Formula; Space group; Functional; Plasma energy ħω_p [eV]
Ca2MnIr4P3; P-4m2; ML-DFT-r2SCAN; 2.05
Al₂Zn₂Fe₂NiIr; R3̄m, No. 166; ML-DFT-r2SCAN; 3.13
ScTiNi₂Si₂; R3m, No. 160; ML-DFT-r2SCAN; 2.77
Ca6Mg2CoSnPd8; Pmm2; ML-DFT-r2SCAN; 3.05
LaZnP; P6̄m2, No. 187; ML-DFT-r2SCAN; 1.84
PdSbIr; F4̄3m, No. 216; ML-DFT-r2SCAN; 5.59
Sc₂Ga₂Al; Fdd2, No. 43; ML-DFT-r2SCAN; 3.19
RuAuAl; P4/nmm, No. 129; ML-DFT-r2SCAN; 4.93
Y₄Cu₃Pd₂; C2/m, No. 12; ML-DFT-r2SCAN; 3.36
NiRh2InB; P4/mmm; ML-DFT-r2SCAN; 1.73
Ti12La3Bi; Pmmm; ML-DFT-r2SCAN; 1.83
Sc₆Pd₂Zn; Immm, No. 71; ML-DFT-r2SCAN; 1.53